We used a machine-learned model to estimate what the named method would give for every value below; these are not calculations or measurements. Some random noise has been added.

The predicted trap binding energy (last interstitial only, all species neutral, positive if trapped) for the O_i defect trapped by the vacancy-dopant cluster As4V in silicon, using ML-HSE06, is 0.78 eV.
Using ML-r2SCAN+rVV10, we find that the relaxed separation work (lower of the values for leaving the impurity on the film or on the substrate) for Tl(0001) on MoB2(01-12) (rhombohedral MoB2 structure) with 1.4e15 atoms/cm² of F between them (remark: this method has passed no lab check, and failed one on pairs that react) is 1.15 J/m2.
System: a single Cr atom replacing Al and interstitial Fe on neighbouring sites in AlN (P63mc); functional: ML-HSE06; pair dissociation energy (energy needed to split the neutral pair into isolated neutral defects): 0.7 eV.
In ML-r2SCAN, the segregation energy (final minus initial energy as the dopant leaves the semiconductor interior for the best interface site) associated with a single Ag interstitial at the buried interface of Rh2Sn-covered Si(111) (remark: an idealized interface) is -2.67 eV.
As for the Al3Sc(111)/Ti-ended TiB2(0001) (aluminium diboride structure) boundary decorated with an amount of N equivalent to 0.12 ML (remark: not checked against measurements), the film-substrate work of separation (including relaxation, with the impurity remaining on the surface where it is more stable) with ML-r2SCAN comes out at about 3.3 J/m².
For a monovacancy with three N and one Mg substituted in its first shell in Ge, the total binding energy (neutral cluster relative to all its separate neutral parts, positive if bound) expected from ML-HSE06 is 6.0 eV.
For the Zr_i defect adjacent to Sr at a site normally held by Si in Si, we find the ML-HSE06 pairing energy (isolated neutral defects minus neutral pair, positive if bound) to be about 2.74 eV.
What does ML-HSE06 give for the neutral complex binding energy of the nearest-neighbour pair of an extra Na atom between lattice sites and one Sb atom in place of a host O atom in rock-salt MgO? 5.5 eV.
Property: binding energy (cost of moving the two defects far apart, all species neutral); system: a single Zr atom replacing Si in the first coordination shell of a single Co atom replacing Ge in SiGe (F-43m); ML-HSE06 value: 1.4 eV.
Property: relaxed separation work (lower of the values for leaving the impurity on the film or on the substrate); system: a film of Ag(111) on anti-rutile-type Ti2N(101) with O at an areal density of 4.4 nm^-2 at the interface (remark: this method has passed no lab check, and failed one on pairs that react); ML-r2SCAN+rVV10 value: about 1.4 J/m².
If ML-HSE06 is used for Bi on the O sublattice immediately neighbouring Si on the O sublattice in quartz-type GeO2, the resulting defect-pair binding energy (all species neutral, positive for attraction) is 0.62 eV.
Question: For a vacancy whose nearest neighbours include two C and two N in Si, what is the total neutral-cluster binding energy in ML-HSE06? Answer: 6.5 eV.
